Approximate values from a learned model.

| Compound | Symmetry | System | Functional | Remark | Transition level above valence band (+1/0) [eV] |
|---|---|---|---|---|---|
| La2O3 | #206 | N dopant on an O site (NO) | ML-hybrid DFT (HSE06) | further charges may be stable | 1.78 |